# Estimates from a network trained on simulations for known or invented materials

When bilayer MgSO3(H2O) is calculated with ML-r²SCAN+rVV10 (remark: this method failed a lab check), the separation energy per unit area is 0.437 J/m².

We ran ML-r²SCAN+rVV10 on bilayer TlAgP2Se6 (remark: this method failed a lab check) and found that its separation energy per unit area is 0.267 J/m².